Surrogate-model predictions

When Fm3̄m ytterbium (100) grown on I4₁/amd tin (100) is calculated with estimated r²SCAN+rVV10, the ideal work of separation (W_sep) is 1.85 J m⁻².